{"formula": "Zn0.625Cd0.375Se0.4375Te0.5625/Al0.4375Ga0.5625As0.0625Sb0.9375 on GaAs(110)", "xc": "ML-HSE06 + spin-orbit coupling", "remark": "this method failed a lab check", "electron barrier from the first layer into the second [eV]": 0.07}
{"formula": "In0.375Al0.625P0.9375Sb0.0625/gallium arsenide heterojunction, pseudomorphic on GaAs(001)", "xc": "ML-HSE06 + spin-orbit coupling", "remark": "this method failed a lab check", "electron barrier from the first layer into the second [eV]": -0.08}